Neither calculated nor measured, every value below is a machine-learned model's estimate of what the named method would find. Some random noise has been added.

Entry for one Zn atom in place of a host Si atom at the boundary between Si(100) and a film of TiN (remark: an idealized interface): ML-r2SCAN meta-GGA interfacial dopant segregation energy = -1.74 eV.
For reference, the ML-r2SCAN meta-GGA segregation energy (best interface site versus semiconductor bulk, negative values favour pile-up) for the Hf interstitial at the boundary between Si(100) and a film of a-HfO₂ (remark: an idealized interface; a learned potential made the glass) is -2.2 eV.
If ML-r2SCAN meta-GGA is used for an interstitial Ag atom at the interface of HfGe₂ (C49) on Si(110) (remark: an idealized interface), the resulting minimum segregation energy (interface minus semiconductor interior, at the most favourable site) is about -1.9 eV.
Question: For Be on the Si sublattice at the boundary between Si(100) and a film of ScRu (relaxed from COD 1523180) (remark: an idealized interface), what is the energy of segregation (dopant at the optimal interface site minus dopant in the semiconductor) in ML-r2SCAN meta-GGA? Answer: about -1.1 eV.
ML-r2SCAN+rVV10 interfacial work of separation (both surfaces relaxed, impurity retained by the one that binds it more strongly) for Ir(111) in contact with baddeleyite-type ZrO₂(1̄11) across an interface containing N at a coverage of 0.14 ML (remark: this method failed a lab check: a work of adhesion's change between two substrates): 0.92 J/m2.
Modelling a layer of Pd(111) on a substrate of ZnO(101̄0) with an amount of N equivalent to 3/4 ML sandwiched between them (remark: not checked against measurements) with ML-r2SCAN meta-GGA, one finds that the relaxed work of separation (cost per unit area of detaching the film, with the impurity on the more favourable face) is 0.1 J/m2.
We report the ML-HSE06 hybrid DFT complex binding energy (neutral defects, positive means attraction) for Au on Si's site next to Cd on Ge's site in zinc-blende SiGe (F-43m, an ordered alloy) as about 1.2 eV.
Estimated pair binding energy (positive = bound) for neutral defects for Re on Ge's site next to Sb on Ge's site in zinc-blende SiGe (F-43m, an ordered alloy) (ML-HSE06 hybrid DFT): 1.7 eV.
